Estimates, from a fitted model

For each compound: ML-estimated atomic volume [Å³]; ML-estimated thermal conductivity k [W/(cm K)]; ML-estimated highest optical phonon frequency [cm^-1]
C7H11ClAs2OS, 12.18, 0.018, 3000
AlSi4H10Cl3O, 16.21, 0.020, 2300
Cr2H12C3Br2O7 [Pnma], 10.77, 0.014, 3300
SrSb2TeO6, 17.03, 0.015, 750
Cs2CuHgCl6, 28.9, 0.0058, 330
CrCoAsC8O8, 16.77, 0.042, 1900
Ge2H10Ta6O7, 9.54, 0.11, 2200
ZnGa2Ir2, 14.50, 0.20, 280
Ca2AlSnF9, 13.67, 0.012, 600
LiBiMo2O8, 13.11, 0.014, 940
ordered K0.5Li0.5Nb2O4F3, 13.89, 0.017, 960
DyZrO3F, 12.73, 0.024, 720
CaMgV0.8P1.2O7, 11.81, 0.027, 1200
Al4Pb7, 25.8, 0.19, 210
ErSeI [No. 156], 33.3, 0.020, 200
Al2Ba2F19TaZn2, 12.97, 0.013, 710
CsGa(CN)4, 22.5, 0.020, 2300
Er0.28Y0.72FeO3, 11.42, 0.040, 680
Cu2H3C3I2O3 [Cmc21], 16.13, 0.016, 3100
In2H16O6P5N2, 11.33, 0.015, 2700
Gd3Ge2O8, 13.72, 0.033, 800
KBS4Br4O12 [No. 9], 18.57, 0.013, 1500
C6Cl5O [No. 15], 17.51, 0.021, 1700
BaAgB7O12, 11.62, 0.024, 1700